Machine-learning estimates, not calculations

Within ML-estimated r2SCAN+rVV10, tetragonal Hf3Ge2 (110) on antiperovskite K3OI (110) (remark: this method failed a lab check: work of separation) is found to have an interface separation energy of 0.42 J/m^2. Within ML-estimated r2SCAN+rVV10, Heusler Co2MnGe (110) on cubic CoCr2O4 (110) (remark: this method failed a lab check: work of separation) is found to have an interface separation energy of 2.09 J/m^2. CsCl-type NdZn (111) on cubic PbSe (111) was studied in ML-estimated r2SCAN+rVV10 (remark: this method failed a lab check: work of separation), where its interface separation energy equals 2.02 J/m^2. Within ML-estimated r2SCAN+rVV10, Cmcm ScGe(111) on I-42d CuInS2(103) (remark: this method failed a lab check: work of separation) is found to have an interface separation energy of 1.66 J/m^2. orthorhombic Cu2SnTe3 (101) on cubic YH2 (111) was studied in ML-estimated r2SCAN+rVV10, where its interface separation energy equals 1.16 J/m^2. Within ML-estimated r2SCAN+rVV10, Mo (110)/rutile-structured ZnF2 (110) (remark: this method failed a lab check: a work of adhesion's change between two substrates) is found to have a work of interfacial separation per unit area of 1.04 J/m^2. Within ML-estimated r2SCAN+rVV10, hexagonal NbAu2 (11-20) on orthorhombic Bi2GeO5 (100) (remark: this method failed a lab check: work of separation) is found to have an interface separation energy of 1.76 J/m^2. cubic LaMg (100) on cubic VN (100) was studied in ML-estimated r2SCAN+rVV10, where its interface separation energy equals 1.95 J/m^2. cubic NbO (110) on orthorhombic antiperovskite Sr3SiO (100) was studied in ML-estimated r2SCAN+rVV10 (remark: this method failed a lab check: work of separation), where its interface separation energy equals 1.74 J/m^2. Within ML-estimated r2SCAN+rVV10, C15 MgCu2 (110) on cubic Lu2Ti2O7 (110) (remark: this method failed a lab check: work of separation) is found to have an interface separation energy of 1.16 J/m^2. fcc Au (100) on orthorhombic Ir3Si4 (100) was studied in ML-estimated r2SCAN+rVV10, where its interface separation energy equals 2.7 J/m^2. fcc Ag (111) on cubic SrO (100) was studied in ML-estimated r2SCAN+rVV10 (remark: this method failed a lab check: work of separation), where its interface separation energy equals 0.72 J/m^2. Within ML-estimated r2SCAN+rVV10, I-42d CuInSe2(110) on I41/amd CaCrO4(101) is found to have an interface separation energy of 0.54 J/m^2. Within ML-estimated r2SCAN+rVV10, NiAs-type RhTe (10-10) on rock-salt NaI (110) (remark: this method failed a lab check: work of separation) is found to have an interface separation energy of 0.22 J/m^2. Immm Nb3B4(101) on R-3m MgCN2(01-12) was studied in ML-estimated r2SCAN+rVV10 (remark: this method failed a lab check: work of separation), where its interface separation energy equals 1.24 J/m^2. Within ML-estimated r2SCAN+rVV10, Pbcn Mo2C(111) on Im-3m Ta(110) is found to have an interface separation energy of 4.62 J/m^2.